Formula	Functional	Density [g/cm³]
Al27.9Si13.7O36.8N21.6 glass	an ML model of a learned potential	2.9
amorphous Si67Sr28Ti5 oxide	an ML model of a learned potential	3.0
gallium-germanium-silicon-selenium glass (10 at.% Ga, 14 at.% Ge, 33 at.% Si and 43 at.% Se)	an ML model of a learned potential	3.9
La-Si-Y-Ta-O glass (cation ratio La:Si:Y:Ta = 54:20:20:6)	an ML model of a learned potential	5.5
germanium-silicon-antimony-selenium glass (3 at.% Ge, 7 at.% Si, 52 at.% Sb and 38 at.% Se)	an ML model of a learned potential	5.2
gallium-germanium-arsenic-tellurium-sulfur glass (11 at.% Ga, 12 at.% Ge, 36 at.% As, 19 at.% Te and 22 at.% S)	an ML model of a learned potential	4.5
Si31.1La7.3O38.2N23.4 glass	an ML model of a learned potential	3.5
amorphous Si92Ta5Sc3 oxynitride with 20% N	an ML model of a learned potential	2.7
silicon-antimony glass (35 at.% Si and 65 at.% Sb)	an ML model of a learned potential	5.1
Al-Si-Mg-O glass (cation ratio Al:Si:Mg = 52:28:20)	an ML model of a learned potential	2.7
Si28.9Mg9.6O49.1N12.3 glass	an ML model of a learned potential	2.6
Si21.7Sc9.2La7.2O49.5N12.4 glass	an ML model of a learned potential	3.7
amorphous Al70Ti30 oxide	an ML model of a learned potential	3.4
germanium-silicon-arsenic-tellurium-selenium glass (17 at.% Ge, 9 at.% Si, 18 at.% As, 20 at.% Te and 36 at.% Se)	an ML model of a learned potential	4.3
Y-doped SiO2 glass (21 cation % Y)	an ML model of a learned potential	2.8
amorphous S87Mg13 oxynitride with 36% N	an ML model of a learned potential	3.1
gallium-germanium-arsenic-sulfur glass (3 at.% Ga, 40 at.% Ge, 16 at.% As and 41 at.% S)	an ML model of a learned potential	3.8
amorphous Al56Si44 oxynitride with 19% N	an ML model of a learned potential	2.7
Si-Y-Al-O glass (cation ratio Si:Y:Al = 39:36:25)	an ML model of a learned potential	3.6
amorphous Si68Y28Ti4 oxide	an ML model of a learned potential	3.1
Si24.5Ta11O40.6N23.9 glass	an ML model of a learned potential	4.4
amorphous Ga9Sb26Si7Se45S13	an ML model of a learned potential	4.5
aluminum-germanium-tellurium-selenium glass (13 at.% Al, 37 at.% Ge, 10 at.% Te and 40 at.% Se)	an ML model of a learned potential	4.6
amorphous Si89Al11 oxynitride with 32% N	an ML model of a learned potential	2.6
germanium-silicon-tellurium-selenium glass (40 at.% Ge, 7 at.% Si, 22 at.% Te and 31 at.% Se)	an ML model of a learned potential	4.7
amorphous As53La36Sr8Mg3 oxide	an ML model of a learned potential	4.8
Ga15.1Mg14.6Al14.6Ti1.4O39.1N15.2 glass	an ML model of a learned potential	3.4
amorphous Mg44Ga29Ta27 oxide	an ML model of a learned potential	5.2
gallium-germanium-selenium-sulfur glass (10 at.% Ga, 45 at.% Ge, 34 at.% Se and 11 at.% S)	an ML model of a learned potential	4.5
Al21.8Ta9.3Si7.8O40.3N20.8 glass	an ML model of a learned potential	4.5
gallium-arsenic-selenium-sulfur glass (8 at.% Ga, 28 at.% As, 55 at.% Se and 9 at.% S)	an ML model of a learned potential	4.2
silicon-tellurium glass (43 at.% Si and 57 at.% Te)	an ML model of a learned potential	4.1